Properties predicted by machine learning for known or invented materials

crystal & space group & system & method & remark & result \\
\hline
NbNi6Si & Pm-3m & (110) surface & ML-r2SCAN & - & work function 4.52 eV \\
interface of GaAs0.5P0.5 with In0.5Al0.25Ga0.25As0.25P0.75, strained to GaAs (001) & - & - & ML-HSE06 + spin-orbit coupling & this method failed a lab check & hole barrier from the first layer into the second 0.27 eV \\
BiSbO4 & C2/c, monoclinic & vacancy-mediated Bi self-diffusion, ion charge: 2, path: the easiest & ML-HSE06 on a learned potential's paths & - & migration barrier 2.50 eV \\
amorphous Sn18Se63Te19 & - & - & ML-r2SCAN with HSE06's shift & a learned potential made the glass; this method failed a lab check & estimated Tauc gap 1.00 eV \\
MgTa2N4 & Cmme & - & ML-r2SCAN & - & formation energy -1.20 eV/atom \\
PdSnS3 & C2/m, monoclinic & Vac_S^{0} defect, S-rich & ML-r2SCAN+rVV10 & - & formation energy 1.62 eV \\
P-6m2 MoP(10-10) on P21/c As2Se3(010) & - & - & ML-r2SCAN+rVV10 with HSE06 band edges & this method failed a lab check & electron barrier 1.05 eV \\
FrRbGa2P2O7 & P-1, triclinic & - & ML-r2SCAN & - & hole mass 6.1 m_e \\
glassy Al2O3-HfO2-Nb2O5 (31.9 mol% Al2O3 and 9.9 mol% Nb2O5, balance HfO2) & - & - & ML-r2SCAN with HSE06's shift & a learned potential made the glass; this method failed a lab check & estimated Tauc gap 4.43 eV \\
CaPd2GeSi & P4/nmm & - & ML-r2SCAN & - & shear modulus 33.0 GPa \\
NiP4O11 & P21/c & - & ML-HSE06 & - & electronic permittivity 2.46 \\
glassy Al12As26Sb18Te44 & - & - & ML-r2SCAN with HSE06's shift & a learned potential made the glass; this method failed a lab check & estimated Tauc gap 0.77 eV \\